Estimates, from a fitted model

Columns: ML-estimated band gap [eV]; ML-estimated volume per atom [Å³]; ML-estimated shear modulus [GPa]; ML-estimated melting point [K]
Bi2FeS2 [R-3m]: 0.36, 23.2, 19.9, 970
CaVCoO₅: 1.58, 12.12, 46.6, 1600
Cs₂PdSe₇.₉S₀.₁: 1.49, 31.5, 7.3, 740
Sr3F3BiSe3: 1.44, 22.8, 27.6, 1400
PrBePO [P4/nmm]: 1.99, 15.63, 65, 2100
Mg₀.₉₆Zn₀.₀₄SnN₂: 2.35, 13.63, 70, 1800
Cl₂Ce(AsO₄)₂: 2.98, 17.16, 17.3, 790
Al₀.₆₄In₀.₁₃B₀.₀₉₂Ga₀.₁₃₈N: 4.19, 10.81, 110, 2000
PrFe₃(NO₃)₄: 2.28, 12.20, 26.5, 900
Ag₃MoClO₄: 2.90, 16.17, 10.6, 920
Sn0.56Ge0.44Se: 0.96, 25.2, 17.2, 870
BaCd0.85Zn1.15N2: 1.35, 16.36, 50, 1400
In₀.₉₇Al₀.₁Sb₀.₀₃N₀.₉: 1.02, 15.66, 57, 1500
Tc₄OsI₄: 0.87, 26.5, 15.9, 1100
Zn₅.₁GaSn₀.₉O₈: 3.04, 11.82, 52, 1900
Cu0.9Fe0.1O: 1.59, 10.76, 39.3, 1300
Li2Zn0.7Mg0.3GeSe4: 2.13, 23.3, 16.8, 1000
Ag2.05Mn0.98Sn0.9702Ge0.0198Se4: 1.27, 26.5, 13.4, 1000
Nd₉.₉La₀.₁S₁₄O: 2.67, 23.0, 35.8, 1900
ZnGaClO2: 4.37, 15.24, 31.5, 1300
Cd2SbN3: 1.10, 15.41, 47.0, 1300
VAg₀.₆Li₁.₄I₃O₁₁: 2.37, 14.01, 20.5, 730
GaN0.35P0.65: 1.88, 16.89, 69, 1600
BaSnAg₂Te₃Se: 0.97, 31.6, 12.8, 1100
Ni(BiO₃)₂: 1.14, 12.43, 60, 1300
GaBi24.92In0.08O39: 3.07, 16.26, 30.0, 1200
PbBi₀.₇₁Sb₁.₂₉Te₄ [R3̄m]: 0.20, 32.5, 20.2, 860
Gd₃SiS₆Cl: 2.95, 22.0, 30.0, 1600
Pt0.96Pd0.04SeO [P4/nmm]: 0.99, 16.30, 34.2, 1200
TlCuHgGeSe₄: 1.13, 25.3, 15.8, 870
ClIn₀.₀₂Tl₀.₉₈: 3.28, 29.7, 8.6, 680
Al₀.₈₁Sn₀.₁₉Ag₃S₄: 1.94, 21.8, 14.4, 1100